Estimates, from a fitted model

# ML-estimated melting point [K]; ML-estimated Debye temperature [K]; ML-estimated maximum zone-centre phonon frequency [cm-1]; ML-estimated bulk modulus [GPa]
B3 H12 Y1: 530 366 2700 18.1
Au1 Be2 Cu1 Y1: 1400 293 490 110
AgYO2: 2000 304 600 116
Os1 Ta7: 2900 284 210 234
cubic Cu1 Tl1 [#221]: 710 144 140 56
Pt1 Yb2: 1500 162 140 62
Ag2Pd: 1400 256 180 132
Gd0.08Yb0.92Mg2: 970 245 230 34.9